Surrogate-model predictions

## zinc-blende InP (F-43m), Be-on-In substitution immediately neighbouring Al substituting for In
estimated HSE06 results
binding energy (Fermi level at the conduction band's bottom): -0.06 eV

## 2H-AlN, Cl_N-Mg_Al complex
ML-predicted HSE06 results
binding energy (Fermi level at the valence band's top): 0.87 eV

## hafnon, HfSiO4, complex of Ba on the Hf site and a Si vacancy
ML-HSE06 results
energy released by the reaction Ba_Hf(-2) + v_Si(-1) → Ba_Hf–v_Si(-3): 0.75 eV

## zinc-blende GaSb, one Mg atom in place of a host Ga atom adjacent to interstitial F
ML-HSE06 results
binding energy (attraction positive) for Mg_Ga(-1) + F_i(-1) → Mg_Ga–F_i(-2): 0.02 eV

## sinoite (Si2N2O), Cl on O's site next to a vacancy of O
ML-predicted HSE06 results
binding energy of the pair in charge state -2: 0.06 eV

## wurtzite ZnO, C at a site normally held by Zn immediately neighbouring N substituting for O
ML-estimated HSE06 results
energy lowering upon pairing, C_Zn(+2) + N_O(+3) → C_Zn–N_O(+5): 0.7 eV

## rock-salt MgO, Na on Mg's site next to interstitial C
ML-HSE06 results
binding energy for all-neutral constituents: 3.9 eV

## cubic BAs (F-43m), interstitial Mn with one Mn atom in place of a host B atom as its nearest neighbour
ML-HSE06 results
complex binding energy, Mn_B(0) + Mn_i(0) → Mn_B–Mn_i(0): 0.59 eV

## zinc-blende GaAs, first-neighbour pair formed by the Cu_i defect and Te occupying one As site
surrogate HSE06 results
binding energy (Fermi level at mid-gap): -0.26 eV

## h-BN (P63/mmc), one K atom in an interstitial position adjacent to a vacancy on the B sublattice
ML-predicted HSE06 results
association energy for v_B(0) + K_i(+1) → v_B–K_i(+1): 1.75 eV

## rhombohedral LaAlO3 (R-3c), nearest-neighbor pair of Sc substituting for Al and Mn in place of one Al atom
ML-predicted HSE06 results
energy gain upon Mn_Al(-1) + Sc_Al(0) → Mn_Al–Sc_Al(-1): 0.07 eV

## α-Al2O3 (R-3c), interstitial H next to interstitial Na
ML-predicted HSE06 results
binding energy of the -2 complex: 0.25 eV

## quartz (SiO2) (P3221), Zr on Si's site next to interstitial Si
ML-HSE06 results
binding energy for Zr_Si(0) + Si_i(+2) + h⁺ → Zr_Si–Si_i(+3): 0.66 eV

## quartz-type GeO2, nearest-neighbor pair of a Na atom at an interstitial site and Mg substituting for Ge
ML-estimated HSE06 results
charge-neutral pair binding energy: 4.36 eV

## monoclinic HfO2, nearest-neighbor pair of a N atom at an interstitial site and La replacing a Hf atom
ML-predicted HSE06 results
complex binding energy, La_Hf(-1) + N_i(-1) → La_Hf–N_i(-2): 0.16 eV

## cubic Sc2O3 (Ia-3), interstitial K atom and Mn at a site normally held by Sc on neighbouring sites
estimated HSE06 results
binding energy (positive if they attract) (Mn_Sc(+1) + K_i(+1) → Mn_Sc–K_i(+2)): 0.02 eV

## crystalline InGaZnO4, with Ga and Zn ordered in rows, Y_In substitutional defect paired with Nb at a site normally held by Zn at nearest-neighbour distance
estimated HSE06 results
binding energy (positive if they attract) (Fermi level at the valence band's top): 0.09 eV

## bixbyite Y2O3, Sn at a site normally held by Y immediately neighbouring substitutional Ca on the Y site
surrogate HSE06 results
binding energy (positive if they attract) (Ca_Y(0) + Sn_Y(+1) → Ca_Y–Sn_Y(+1)): 0.35 eV

## Hf0.5Zr0.5O2 in hafnia's polar orthorhombic form, with Hf and Zr in alternate (001) planes, one H atom in an interstitial position as a nearest neighbour of Mg on the Hf sublattice
ML-HSE06 results
binding energy associated with Mg_Hf(+1) + H_i(+1) → Mg_Hf–H_i(+2): 0.37 eV

## 2H-MoS2 (P63/mmc), single Cu interstitial adjacent to the Zn-on-Mo substitution
estimated HSE06 results
binding energy (positive if they attract) (between neutral defects): 1.84 eV

## 2H-WSe2, H interstitial beside Hf at a W site
ML-HSE06 results
binding energy (attraction positive) for Hf_W(-1) + H_i(+1) → Hf_W–H_i(0): 0.73 eV

## CuAu-type InGaAs2, nearest-neighbour configuration of the Li_i defect and interstitial N, an ordered alloy
surrogate HSE06 results
binding energy evaluated at mid-gap: 0.65 eV

## 4H-SiC, beryllium at a silicon site next to palladium substituting for silicon
ML-estimated HSE06 results
complex binding energy for total charge +1: 0.7 eV

## alpha-GaN, Mg on Ga's site next to a vacancy of Ga
estimated HSE06 results
binding energy (positive if they attract) (Mg_Ga(-1) + v_Ga(-2) → Mg_Ga–v_Ga(-3)): -0.62 eV

## anatase TiO2, Mg on Ti's site next to interstitial Cu
ML-estimated HSE06 results
stabilization energy of the pair in Mg_Ti(+1) + Cu_i(+2) → Mg_Ti–Cu_i(+3): 0.23 eV

## sphalerite-type CdTe, Cl_Te-Li_i complex
ML-predicted HSE06 results
binding energy, neutral complex from neutral partners: 0.04 eV

## zinc-blende SiGe, single Au atom replacing Ge with As occupying one Si site as its nearest neighbour, an ordered alloy
surrogate HSE06 results
energy lowering upon pairing, As_Si(+1) + Au_Ge(-2) + e⁻ → As_Si–Au_Ge(-2): 1.19 eV

## bixbyite In2O3, Cu at an In site next to Si at an In site
estimated HSE06 results
complex binding energy with E_F at mid-gap: 0.86 eV

## zircon (ZrSiO₄), complex of a Re substitutional on Zr and an interstitial vanadium atom
surrogate DFT-HSE06 results
binding energy (positive if bound) for Re_Zr•• + vanadiumᵢ••• ⇌ (Re_Zr–vanadiumᵢ)•••••: -1.54 eV

## beta-Si3N4, nearest-neighbour pair of In occupying one Si site and one P atom in place of a host Si atom
ML-estimated HSE06 results
neutral binding energy: 5.09 eV

## baddeleyite (ZrO2), Ti on Zr's site next to interstitial Be
ML-predicted HSE06 results
binding energy of the pair in charge state +1: 1.02 eV

## diamond cubic Si (Fd-3m), interstitial fluorine next to a H_i interstitial
ML-estimated HSE06 results
binding energy (Fermi level at the conduction band's bottom): 0.89 eV